# ML estimates for possibly hypothetical materials

crystal; space group; theory; estimated E_gap [eV]
Hf4Al4Ga5Pd5; Amm2; ML-DFT (r2SCAN); 0.0